Neural-network predictions:

## ZrTaNb4 in P2/m
ML-r2SCAN results
product of bulk resistivity and mean free path (ρ0λ) along the optimal axis: 5.3 ×10⁻¹⁶ Ω m²

## Ti2CrCu in P4/mmm
ML-r2SCAN results
product of bulk resistivity and mean free path (ρ0λ) along the optimal axis: 8 ×10⁻¹⁶ Ω m²

## CuGa2Al5 in Cmcm
ML-r2SCAN results
product of bulk resistivity and mean free path (ρ0λ) along the optimal axis: 9 ×10⁻¹⁶ Ω m²

## Th3Mn6VSi8 in P2/m
ML-r2SCAN results
product of bulk resistivity and mean free path (ρ0λ) along the optimal axis: 30 ×10⁻¹⁶ Ω m²

## La4Te2PSe in P2/m
ML-r²SCAN+rVV10 results
product of bulk resistivity and mean free path (ρ0λ) along the optimal axis: 25 ×10⁻¹⁶ Ω m²

## La2Ni3P4Pt3 in C2/m
ML-r2SCAN results
product of bulk resistivity and mean free path (ρ0λ) along the optimal axis: 15 ×10⁻¹⁶ Ω m²

## Sc5CoPt4 in P4/mmm
ML-r2SCAN results
product of bulk resistivity and mean free path (ρ0λ) along the optimal axis: 9 ×10⁻¹⁶ Ω m²

## La4Pd2Cu in P21
ML-r2SCAN results
product of bulk resistivity and mean free path (ρ0λ) along the optimal axis: 29 ×10⁻¹⁶ Ω m²

## Rh2Cu3Bi in C2/m
ML-r2SCAN results
product of bulk resistivity and mean free path (ρ0λ) along the optimal axis: 13 ×10⁻¹⁶ Ω m²

## Y3Pd4As4 in Immm
ML-r2SCAN results
product of bulk resistivity and mean free path (ρ0λ) along the optimal axis: 21 ×10⁻¹⁶ Ω m²

## NiTi4Co in C2/m
ML-r2SCAN results
product of bulk resistivity and mean free path (ρ0λ) along the optimal axis: 12 ×10⁻¹⁶ Ω m²

## Ti4Co3Cu in Pmmm
ML-r2SCAN results
product of bulk resistivity and mean free path (ρ0λ) along the optimal axis: 10 ×10⁻¹⁶ Ω m²

## Sr3CoMg5 in P-62m
ML-r2SCAN results
product of bulk resistivity and mean free path (ρ0λ) along the optimal axis: 18 ×10⁻¹⁶ Ω m²

## AgAuCu4 in P2/m
ML-r2SCAN results
product of bulk resistivity and mean free path (ρ0λ) along the optimal axis: 8 ×10⁻¹⁶ Ω m²

## Cd2ZrC in R3m
ML-r2SCAN results
product of bulk resistivity and mean free path (ρ0λ) along the optimal axis: 15 ×10⁻¹⁶ Ω m²

## V4Mn5Ru in P4/mmm
ML-r2SCAN results
product of bulk resistivity and mean free path (ρ0λ) along the optimal axis: 11 ×10⁻¹⁶ Ω m²

## V2Cr3Co4 in C2/m
ML-r2SCAN results
product of bulk resistivity and mean free path (ρ0λ) along the optimal axis: 14 ×10⁻¹⁶ Ω m²

## Nb2PtZn in Pmmm
ML-r2SCAN results
product of bulk resistivity and mean free path (ρ0λ) along the optimal axis: 7 ×10⁻¹⁶ Ω m²

## YIrAg in P-1
ML-r2SCAN results
product of bulk resistivity and mean free path (ρ0λ) along the optimal axis: 18 ×10⁻¹⁶ Ω m²

## SrPd2As4 in I4/mmm
ML-r2SCAN results
product of bulk resistivity and mean free path (ρ0λ) along the optimal axis: 20 ×10⁻¹⁶ Ω m²

## La8Cu2PdRh in P4mm
ML-r2SCAN results
product of bulk resistivity and mean free path (ρ0λ) along the optimal axis: 17 ×10⁻¹⁶ Ω m²

## La5Au in P4/mmm
ML-r2SCAN results
product of bulk resistivity and mean free path (ρ0λ) along the optimal axis: 15 ×10⁻¹⁶ Ω m²

## YbMg5U3Si4 in Immm
ML-r2SCAN results
product of bulk resistivity and mean free path (ρ0λ) along the optimal axis: 33 ×10⁻¹⁶ Ω m²

## Zr8Al4Ni2SeS in P1
ML-r2SCAN results
product of bulk resistivity and mean free path (ρ0λ) along the optimal axis: 24 ×10⁻¹⁶ Ω m²